Machine-learning estimates, not calculations

| Compound | Method | Remark | Work of separation (WoS) [J/m2] |
|---|---|---|---|
| RuB2 (001) on rhombohedral MoS2 (0001) | estimated r2SCAN+rVV10 | this method failed a lab check: work of separation | 1.54 |